Crystal	Space group	System	Method	Remark	Result
amorphous Se0.67As0.21Ag0.12	-	-	ML-r²SCAN+D3	a learned potential made the glass	energy of formation (E_form) -0.09 eV/atom
Li4Cu2O5	Fddd, #70	-	ML-r²SCAN+U	without LO-TO splitting	ω_max(Γ) 684 cm^-1
YIr on GaP(110)	-	-	ML-r²SCAN with HSE06 band edges	this method failed a lab check	Schottky barrier to the conduction band 1.08 eV
Ba3SnO5(101) surface	P4/mmm, #123	from the bulk band edges	ML-DFT (r2SCAN)	-	ionisation energy 4.22 eV
Pr2MoTe4O14	Pbam, #55	-	ML-DFT (r2SCAN)	-	hole effective mass mh* 3.6 m₀
KCaBiAs	I4/mmm, #139	-	ML-r²SCAN+rVV10	-	bulk elastic modulus 28.7 GPa
W(110)/RhSi(001) (FeSi structure) stack	-	-	ML-r²SCAN+rVV10	this method failed a lab check	interfacial cleavage energy 4.37 J/m2
monolayer PdSe2 in contact with Rh(111)	-	-	ML-r²SCAN+rVV10 with HSE06 band edges	this method failed a lab check	Schottky barrier to the conduction band 1.02 eV